ML estimates for materials that may not exist (not calculations)

1. Ba8Al2B2H2S8O5 (P1): ML-DFT (r2SCAN) effective mass of electrons 1.24 mₑ
2. Li3Ga2MoO6 (C2/m): ML-r2SCAN+U effective mass of electrons 0.48 mₑ
3. Al<sub>2</sub>HgTe<sub>3</sub>S (No. 1): ML-r2SCAN+rVV10 effective mass of electrons 0.260 mₑ
4. K<sub>2</sub>C<sub>2</sub> (dipotassium acetylide) (No. 142): ML-DFT (r2SCAN) effective mass of electrons 1.05 mₑ